Estimated by a model fitted to DFT

We ran ML-HSE06 on the nearest-neighbour pair of As on the Hf sublattice and the Si-on-O substitution in HfZrO4 in Pc (an ordered alloy) and found that its binding energy (positive if they attract) (As_Hf(+1) + Si_O(0) → As_Hf–Si_O(+1)) is 2.52 eV. When a complex of interstitial Cl and interstitial vanadium in α-alumina is calculated with estimated hybrid DFT (HSE06), the E_b for Cl_i^{1-} + vanadium_i^{0} -> (Cl_i–vanadium_i)^{1-} (isolated defects minus complex) is 0.95 eV. When Ag replacing a B atom next to Mg replacing a B atom in cubic BN is calculated with ML-predicted HSE06, the neutral binding energy is 1.44 eV. When substitutional Si on the Be site and substitutional N on the O site side by side in wurtzite BeO is calculated with ML-predicted HSE06, the binding energy of the complex formed via N_O(0) + Si_Be(+2) → N_O–Si_Be(+2) is 0.36 eV. When a complex of Cl on the Te site and Si replacing a Te atom in zinc-blende CdTe is calculated with surrogate HSE06, the neutral binding energy is 0.76 eV. We ran ML-estimated HSE06 on an extra, interstitial cobalt atom beside a beryllium atom at an interstitial site in 2H-WS2 in P63/mmc and found that its binding energy (Fermi level at the valence band's top) is -1.45 eV. We ran estimated HSE06 on the Mn_i-O_i complex in 4H-SiC and found that its binding energy (positive if they attract) (Mn_i(+2) + O_i(0) → Mn_i–O_i(+2)) is 1.41 eV. We ran estimated HSE06 on Mo substituting for Hf next to Si on the Hf site in ferroelectric orthorhombic HfO2 and found that its energy gain upon Mo_Hf(-2) + Si_Hf(-2) → Mo_Hf–Si_Hf(-4) is -0.21 eV.